Neural-network predictions for possibly hypothetical materials:

When Y3Ga3VIn2 (C2) is calculated with ML-r²SCAN, the sunlight absorbed by an opaque piece is 46.9 %.

We ran ML-r²SCAN on La3Zn4Ge2 (C2/m, No. 12) and found that its sunlight absorbed by an opaque piece is 48.6 %.